Surrogate-model predictions

Task: estimate the surrogate HSE06 result for Na on the Ga sublattice adjacent to substitutional Ge on the Ga site in beta-Ga2O3 (remark: shallow levels aren't counted).
Answer: transition level above valence band (0/-1) 1.03 eV

Q: What does estimated HSE06 give for a complex of boron substituting for hafnium and the oxygen vacancy in monoclinic HfO2 in P21/c (remark: shallow levels aren't counted)?
A: The thermodynamic -1/-2 level above the valence band is 5.06 eV.

Task: estimate the estimated HSE06 result for the nearest-neighbour configuration of N on the O sublattice and a single Ag atom replacing In in crystalline InGaZnO4, with Ga and Zn ordered in rows (remark: shallow levels aren't counted).
Answer: position of the +3/+2 level above the VBM 0.99 eV

Q: What does surrogate HSE06 give for one Ni atom in place of a host Zr atom as a nearest neighbour of the Mg_Zr substitutional defect in monoclinic ZrO2 (remark: shallow levels aren't counted)?
A: The -3/-4 level relative to the VBM is 2.14 eV.

Q: What does ML-estimated HSE06 give for As substituting for O paired with one N atom in place of a host O atom at nearest-neighbour distance in α-Al2O3 in R-3c (remark: shallow levels aren't counted)?
A: The thermodynamic charge transition level (+1/0) from the valence band is 2.93 eV.

Q: What does surrogate HSE06 give for the complex formed by gallium incorporated on the silicon sublattice and vanadium incorporated on the silicon sublattice in 4H-carborundum in P6₃mc, no. 186 (remark: shallow levels aren't counted)?
A: The transition level above valence band (-1/-2) is 2.56 eV.

Q: What does ML-predicted HSE06 give for a Mn interstitial beside substitutional S on the Si sublattice in silicon (remark: shallow levels aren't counted)?
A: The ε(+2/+1) above the valence band maximum is 0.12 eV.

Task: estimate the ML-HSE06 result for a single Al atom replacing Sr with an extra Fe atom between lattice sites as its nearest neighbour in tetragonal SrTiO3 (remark: shallow levels aren't counted).
Answer: +1/0 level relative to the VBM 3.36 eV

Task: estimate the ML-HSE06 result for one Si atom in place of a host Zr atom and an interstitial Mn atom side by side in Hf0.5Zr0.5O2 in hafnia's polar orthorhombic form, with Hf and Zr in alternate (001) planes (remark: shallow levels aren't counted).
Answer: ε(+4/+3) above the valence band maximum 1.68 eV

Q: What does ML-HSE06 give for Hf substituting for Ga paired with Li on the Ga site in wurtzite GaN in P63mc (remark: shallow levels aren't counted)?
A: The transition level above valence band (+1/0) is 0.13 eV.

Q: What does ML-HSE06 give for a nearest-neighbor pair of lithium substituting for silicon and carbon at a silicon site in α-quartz SiO2 (remark: shallow levels aren't counted)?
A: The +2/+1 level, VBM-referenced is 0.53 eV.

Q: What does ML-predicted HSE06 give for Nb on Mo's site next to interstitial F in 2H-MoS2 in P63/mmc (remark: shallow levels aren't counted)?
A: The thermodynamic -1/-2 level above the valence band is 0.35 eV.

Task: estimate the estimated HSE06 result for a complex of C at an interstitial site and Zr at a site normally held by Hf at nearest-neighbour separation in zircon-type HfSiO4 (remark: shallow levels aren't counted).
Answer: location of ε(+1/0) above the valence band edge 3.4 eV

Task: estimate the surrogate HSE06 result for Na substituting for Ge next to a vacancy on the Ge sublattice in rutile GeO2 (remark: shallow levels aren't counted).
Answer: transition level above valence band (-3/-5) 2.73 eV

Q: What does ML-HSE06 give for F on As's site next to Na on Al's site in zinc-blende AlAs in F-43m (remark: shallow levels aren't counted)?
A: The ε(+1/0) referenced to the valence band edge is 0.13 eV.

Task: estimate the ML-predicted HSE06 result for a complex of a W_Ga substitution and an extra, interstitial Ni atom in zinc-blende GaSb (remark: shallow levels aren't counted).
Answer: position of the 0/-1 level above the VBM 0.67 eV